Machine-learning estimates, not calculations

ML-predicted r²SCAN+rVV10 gives Fm-3m NbN(100) on P-3m1 SnS2(0001) (remark: this method failed a lab check: work of separation) an interfacial work of separation of 1.25 J/m^2.
ML-predicted r²SCAN+rVV10 predicts that hexagonal Cd(0001)/cubic LaRh₂(111) has an interfacial work of separation of 2.26 J/m^2.
ML-predicted r²SCAN+rVV10 gives P63/mmc V2AlC(0001) on Fm-3m PbSe(100) (remark: this method failed a lab check: work of separation) an interfacial work of separation of 2.72 J/m^2.
ML-predicted r²SCAN+rVV10 predicts that Pm-3m NbIr3(100) on Pca21 PtGeSe(010) (remark: this method failed a lab check: work of separation) has an interfacial work of separation of 2.71 J/m^2.
ML-predicted r²SCAN+rVV10 gives hexagonal TaSi₂(101̄1)/cubic PrH₂(111) an interfacial work of separation of 2.05 J/m^2.
ML-predicted r²SCAN+rVV10 gives R-3m PtCoO2(11-20) on Pm-3m LaSn3(111) an interfacial work of separation of 2.41 J/m^2.
ML-predicted r²SCAN+rVV10 gives cubic YPd₃(111)/trigonal PtSe₂(0001) an interfacial work of separation of 1.52 J/m^2.
ML-predicted r²SCAN+rVV10 predicts that P21/c Ba2TiO4(001) on P-3m1 La2O2S(01-11) has an interfacial work of separation of 0.81 J/m^2.